At the ML-r2SCAN+rVV10 level, CaSnH₂Br₆ [P2₁/c, #14] shows an electron effective mass of 1.34 m_e.

According to ML-r2SCAN, YIrF7 [P21/c] has an electron effective mass of 28 m_e.

According to ML-r2SCAN+rVV10, Pt₄H₂OS₄ [P2₁/c, #14] has an electron effective mass of 0.67 m_e.

At the ML-HSE06 + spin-orbit coupling level, Tm₃Al₅O₁₂ [Ia3̄d, #230] shows an electron effective mass of 0.80 m_e.

According to ML-r2SCAN+rVV10, Rb₂Li₂As₂S₆ [C2/m, #12] has an electron effective mass of 0.68 m_e.

At the ML-r2SCAN+rVV10 level, C₂₂H₂₄N₄NiO₈ [P1̄, #2] shows an electron effective mass of 7.2 m_e.

According to ML-r2SCAN+rVV10, C₁₁H₁₁YOMo₂ [P1̄, #2] has an electron effective mass of 5.5 m_e.

At the ML-r2SCAN+U level, CaMgAlVO₆ [I4̄m2, #119] shows an electron effective mass of 2.39 m_e.

At the ML-r2SCAN+rVV10 level, C10H20MoN2O2 [P-1] shows an electron effective mass of 18.5 m_e.

According to ML-r2SCAN+U, MnAlW₂O₈ [Pc, #7] has an electron effective mass of 5.8 m_e.

At the ML-r2SCAN+rVV10 level, RbLa₂CuSe₃S [Cmcm, #63] shows an electron effective mass of 0.69 m_e.

At the ML-r2SCAN+rVV10 level, C21H17ClFN3O2 [P1] shows an electron effective mass of 8.2 m_e.